Compound, Symmetry, Theory, ρλ product along the best axis [×10⁻¹⁶ Ω m²]
tetragonal LaAg4Si2, No. 136, ML-r2SCAN, 15.4